Within ML-r2SCAN+rVV10, SrTcP (P4/nmm) is found to have a rms Fermi velocity of 3.42 ×10⁵ m/s.
Within ML-DFT-r2SCAN, CoIn₄Ta₅ (#123) is found to have a resistivity times mean free path along best axis of 11.5 ×10⁻¹⁶ Ω m².
WSc₆Sr₄O₁₆ (#217) was studied in ML-DFT-r2SCAN, where its gap slope with pressure equals 3 meV/GPa.
Within ML-r2SCAN shifted to the HSE06 gap+SOC, RbEuCl3 (R3c) is found to have a birefringence at long wavelengths of 0.0082.